Estimates from a network trained on simulations for possibly hypothetical materials (not first-principles results)

When an In0.0625Al0.9375As0.25Sb0.75/AlGaSb (Al content 56.25%) heterostructure on InP(001) is calculated with ML-HSE06 with spin–orbit coupling (remark: this method failed a lab check), the VBO (In0.0625Al0.9375As0.25Sb0.75 relative to Al0.5625Ga0.4375Sb) is -0.36 eV.

We ran ML-HSE06 with spin–orbit coupling on In0.3125Ga0.6875As0.5Sb0.5/ZnS0.625Se0.0625Te0.3125 on GaP0.3125Sb0.6875(001) (remark: this method failed a lab check) and found that its VBO (In0.3125Ga0.6875As0.5Sb0.5 relative to ZnS0.625Se0.0625Te0.3125) is 0.88 eV.